crystal & symmetry & functional & Pugh's ratio B/G \\
\hline
Bi$_{5}$Hf$_{3}$Sn$_{2}$Ti & C2/m & ML-r²SCAN+rVV10 & 1.77 \\
Al$_{2}$CaGeO$_{6}$ & I222 & ML-r2SCAN meta-GGA & 1.82 \\
Ag6AuF12 & R-3 & ML-r2SCAN meta-GGA & 5.64 \\
O$_{3}$ScV & P4mm & ML-r2SCAN meta-GGA & 2.75 \\
BaClN$_{3}$ & P2$_{1}$/m & ML-r2SCAN meta-GGA & 1.99 \\
Y5ScGa4 & P4/mmm & ML-r2SCAN meta-GGA & 1.81 \\
Ag$_{6}$F$_{18}$O$_{7}$P$_{2}$Si$_{2}$Zn$_{2}$ & C2/c & ML-r2SCAN meta-GGA & 3.34 \\
K$_{2}$O$_{7}$P$_{2}$Pd & C2/c & ML-r2SCAN meta-GGA & 1.87 \\